| formula | symmetry | case | functional | remark | result |
|---|---|---|---|---|---|
| FrK3Gd2P2O10 | P21/m | - | ML-HSE | - | optical permittivity ε_opt 2.87 |
| Ni2B–F-terminated diamond(111) interface | - | - | ML-r2SCAN with HSE06 band edges | this method failed a lab check | ΦBn 0.89 eV |
| Mg6Se5S | C2/m | N on Se's site, in the growth that favours it most | ML-r2SCAN with HSE06 band edges | further charges may be stable | ΔHf (EF = E_VBM + Eg/2) 1.21 eV |
| Cd2GaAsS2 | P3m1 | Ga vacancy | ML-r2SCAN with HSE06 band edges | further charges may be stable | (0/−1) thermodynamic transition level above the valence band edge 0.70 eV |
| AgHg4F10 | #12 | - | ML-r2SCAN+rVV10 | - | formation energy per atom -1.57 eV atom⁻¹ |
| monolayer GaTe on Cu3Au(111) | - | - | ML-r2SCAN+rVV10 with HSE06 band edges | this method failed a lab check | ΦBn 0.55 eV |
| FrK2Rb3Sb4Au6 | R-3m | - | ML-HSE | - | optical permittivity ε_opt 7.59 |
| Sc2CuAl2 | C2/m | (31-1) surface | ML-r²SCAN | - | workfunction 3.89 eV |